tetragonal ZnCu$_{3}$Sr$_{2}$As$_{4}$ (P$\bar{4}$m2, #115) | ML-r2SCAN | shear modulus 36.2 GPa
Td-WTe$_{2}$–1L arsenene interface | ML-r²SCAN+rVV10 | unrelaxed work of separation 0.26 J/m²
Al$_{3}$Sc(111)/LiGaO$_{2}$(010) | ML-r²SCAN+rVV10 (remark: this method failed a lab check) | work of separation 1.68 J/m²
InGaAs (In fraction 0.25)–Al$_{0.9375}$Ga$_{0.0625}$As$_{0.75}$P$_{0.25}$ heterointerface, strained to AlAs$_{0.6875}$Sb$_{0.3125}$ (001) | ML-HSE06 with spin–orbit coupling (remark: this method failed a lab check) | electron barrier from the first layer into the second 0.39 eV
(100) orthorhombic Sc$_{2}$CsF$_{7}$ surface (Cmmm, #65) | ML-r2SCAN | surface energy 0.39 J/m2
orthorhombic SrAg$_{2}$SiS$_{4}$ (Pmmm, #47) | ML-r2SCAN | bulk modulus 54 GPa
triclinic Ga$_{31}$SbO$_{48}$ (P1, #1) | ML-r2SCAN | mean electron effective mass 0.32 m_e
hexagonal Ga$_{24}$RaBaSe$_{19}$O$_{19}$ (P6$_{3}$mc, #186) | ML-r2SCAN | formation energy -1.44 eV/atom
Ta$_{2}$Se–1L WSi$_{2}$N$_{4}$ interface | ML-r²SCAN+rVV10 | unrelaxed work of separation 0.35 J/m²
Pm-3m TmMg(100) on P-4m2 AlGaAs2(001) [zincblende (100)] | ML-r²SCAN+rVV10 (remark: this method failed a lab check) | work of separation 2.65 J/m²
Al(111)/OsB$_{2}$(210) | ML-r²SCAN+rVV10 (remark: this method failed a lab check) | work of separation 2.73 J/m²
GaSb–InAlAs (In fraction 0.5) heterointerface, strained to InP (001) | ML-HSE06 with spin–orbit coupling (remark: this method failed a lab check) | hole barrier from the first layer into the second 1.15 eV